Estimates, from a fitted model

ML-estimated total thermal conductivity [W/(cm K)]:
AuRhS2 (gold rhodium sulfide) = 0.083
Mg2.99Ag0.01Sb2 (magnesium silver antimonide) = 0.0164
chromium diarsenide = 0.064
Ag3GeP7 = 0.0156
DyCo4P12 = 0.079
thallic bromide = 0.00433
Mg4Si2Sn3 = 0.201
Ag-Au-Ca compound AgAuCa = 0.61